# Predictions of a model fitted to DFT for materials that may not exist (not calculations)

With ML-r2SCAN+rVV10, we obtain for CuInGeTe₄ (space group I4̄) a ΘD from the first moment of the phonon DOS of 229 K. Calculations on RhTiRuO₆ (space group Pnma) with ML-r2SCAN meta-GGA yield a volume per atom of 10.4 A^3/atom. With ML-r2SCAN+rVV10 shifted to the HSE06 gap, we obtain for Te₇H₆NNaO₃S₂ (space group P2₁2₁2₁) a refractive index for 589 nm light polarised parallel to the c-axis of 3.11. Calculations on RaTa₂O₆ (space group Pbam) with ML-HSE06 hybrid DFT yield a normal-incidence reflectance below the band gap of 0.119. Calculations on YAg₂ (space group Imma) with ML-r2SCAN meta-GGA yield a minimum reflectance of the dip of 40.7 %. With ML-r2SCAN meta-GGA, we obtain for Y₂AuIr₄Al₃ (space group P4̄m2) a dielectric loss factor ε″ at 633 nm wavelength of 23.1. Calculations on Pnma SrHfO3(001) on R-3c AlF3(0001) with ML-r2SCAN+rVV10 with HSE06 band edges yield a conduction band offset of SrHfO₃ with respect to AlF₃ of -0.71 eV. Calculations on CsRbNaP (space group P3̄m1) with ML-r2SCAN+rVV10 yield a C12 of 11 GPa.